At the ML-r2SCAN+rVV10 level, RbKAs2P (Fmmm) shows a hole mass of 0.56 m_e.
According to ML-r2SCAN+D3, amorphous Ge18Ga44Te38 (remark: a learned potential made the glass) has an estimated gap without tail states of 1.36 eV.